Learned estimates of DFT results for materials that may not exist (not simulated directly).

Within ML-HSE06 on a learned potential's paths, In migration by the interstitial mechanism in RbInSe2 in I-42d (charge: 1, path: the easiest) is found to have a barrier height for migration of 0.44 eV.
Within ML-r2SCAN, the (001) surface of Hf11C12 in P4/nmm is found to have an electron work function of 3.94 eV.
Cs2ThI5Cl in I4mm was studied in ML-HSE06, where its predicted band gap E_g equals 3.98 eV.
ScMoRh4Al2 in P4/mmm was studied in ML-r2SCAN, where its shear elastic modulus equals 76 GPa.
Within ML-r2SCAN+rVV10, Ca(001)/LaOCl(001) (remark: this method failed a lab check) is found to have an ideal work of separation of 0.37 J m-2.
P6H8ClCuN2 in C2/c was studied in ML-r2SCAN+rVV10, where its heat of formation equals -0.24 eV per atom.
Within ML-r2SCAN, Ca16Hf7TcO32 in C2/m is found to have an incompressibility of 121 GPa.
Within ML-r2SCAN, quasi-harmonic to first order, Ca8In2Bi in C2/m is found to have a r²SCAN orientation-averaged coefficient of linear thermal expansion at room temperature of 18.7 ppm/K.
The (100) surface of InMo2O6 in C2/m (from the bulk band edges) was studied in ML-HSE06, where its ionization energy equals 5.27 eV.
Within ML-RPBE, the (113) surface of Ir3Si in P4/mmm is found to have a DFT-RPBE adsorption energy E_ads of H of -0.47 eV.
Within ML-r2SCAN, NaSr4F10 in C2/m is found to have an effective mass (holes) of 8.3 m₀.
Within ML-r2SCAN+rVV10, the HfSiS/1L-MoSe2 contact is found to have a W_ad (unrelaxed) of 0.30 J m-2.
Within ML-r2SCAN+rVV10, monolayer ZrSe2 on Td-WTe2 is found to have a W_ad (unrelaxed) of 0.27 J m-2.
melt-quenched amorphous tin-germanium-tellurium-selenium (20 at.% Sn, 42 at.% Ge, 23 at.% Te and 15 at.% Se) was studied in ML-r2SCAN with HSE06's shift (remark: a learned potential made the glass; this method failed a lab check), where its predicted Tauc gap equals 0.37 eV.
Within ML-r2SCAN with hybrid band edges, amorphous Hf0.8Mn0.2O1.8 on monolayer MoS2 (remark: a learned potential made the glass; this method failed a lab check) is found to have a conduction band offset (insulator minus the semiconductor) of 1.86 eV.
Ga at the Hf position in Sr4HfZr2O10 in I-42m was studied in ML-r2SCAN with HSE06 band edges (remark: further charges may be stable), where its (0/1−) charge transition level above the VBM equals 1.07 eV.
Within ML-PBEsol, NbTi3N2 in P4mm is found to have a heat of formation of -1.30 eV per atom.
Within ML-HSE06+SOC, the Hg0.3125Mg0.6875S/Al0.8125Ga0.1875As heterojunction (substrate: GaAs(001)) (remark: this method failed a lab check) is found to have a ΔE_v (first layer relative to the second layer) of -1.30 eV.
Pmmn Cu3Al(100) covered by Im-3m Li(111) was studied in ML-r2SCAN+rVV10 (remark: this method failed a lab check), where its ideal work of separation equals 1.96 J m-2.
Within ML-r2SCAN, SrCo12O19 in P4_2/mcm is found to have an effective mass (holes) of 8.2 m₀.
Within ML-r2SCAN+rVV10, the (011) surface of NdTaGe2 in Pnma is found to have an electron work function of 3.12 eV.
Within ML-r2SCAN, InAl2Sb3 in I-4m2 (temperature: 300) is found to have a direction-averaged phonon thermal conductivity of the isotopically pure crystal at room temperature from the Boltzmann transport equation with r2SCAN of 16.8 W/mK.
Within ML-r2SCAN, the (10-13) surface of SnSbTe2 in P3m1 is found to have a specific surface energy of 0.18 J m-2.
Within an ML model of the study of adsorption in HSE06 (starting from r2SCAN's structures), the (001) surface of Ti4MoC4 in I4/m is found to have a HSE06 ΔE_ads(O) of -1.99 eV.
As at the Sb position in CaSb2O6 in Cmm2 (growth conditions most conducive to defect formation) was studied in ML-r2SCAN with HSE06 band edges (remark: further charges may be stable), where its E_form (E_F at midgap) equals 0.89 eV.
a solid solution of yttrium in iridium at a temperature of 400 K was studied in ML-r2SCAN, where its GB segregation free energy equals -1.50 eV.
Within ML-r2SCAN, SrAl6Ga3SnB3O21 in P3 is found to have a shear elastic modulus of 99 GPa.
Within ML-r2SCAN+rVV10, melt-quenched amorphous tin-arsenic-antimony-selenium (19 at.% Sn, 18 at.% As, 40 at.% Sb and 23 at.% Se) (remark: a learned potential made the glass) is found to have an elastic modulus of 31.8 GPa.
Within ML-r2SCAN+rVV10, SrZrSi2O7 in P2_1/c is found to have an effective mass (holes) of 5.0 m₀.
the Zr6FeAl2–InP(001) interface was studied in ML-r2SCAN with HSE06 band edges (remark: this method failed a lab check), where its electron Schottky barrier equals 0.24 eV.
melt-quenched amorphous germanium-arsenic-tellurium (36 at.% Ge, 20 at.% As and 44 at.% Te) was studied in ML-r2SCAN (remark: a learned potential made the glass), where its ε(0) equals 24.1.
The (0001) surface of Li2Te in P-3m1 was studied in ML-r2SCAN, where its ionization energy equals 4.35 eV.